{"formula": "SrHf0.5Ti0.5O3/SrZr0.25Ti0.75O3 heterojunction (substrate: YScO3(001))", "xc": "an ML model of a dielectric-dependent hybrid+SOC", "remark": "this method failed a lab check", "valence band offset (SrHf0.5Ti0.5O3 relative to SrZr0.25Ti0.75O3) [eV]": -0.22}
{"formula": "Ba2MgUO6", "sg": "Fm-3m", "case": "(100) surface", "xc": "ML-r²SCAN+U", "surface energy [J m-2]": 1.05}
{"formula": "Mn", "sg": "I-43m", "case": "dilute Ru solute", "xc": "ML-r2SCAN", "E_sol relative to the pure solute element [eV]": -0.70}
{"formula": "orthorhombic bismuth(III) selenide", "sg": "No. 62", "case": "vanadium-on-bismuth substitution, Δμ at the growth limit of lowest defect ΔH_f", "xc": "ML-r²SCAN+rVV10 with HSE06 band edges", "remark": "further charges may be stable", "formation energy ΔE_f with the Fermi level at the center of the bandgap [eV]": 1.13}